Approximate values from a learned model (not calculations).

[ML-hybrid DFT (HSE06)] ZnAl2SnP4 [I-42m], substitutional Mg impurity at the Al site (remark: further charges may be stable): (0/-) thermodynamic transition level above the valence band edge = 0.1 eV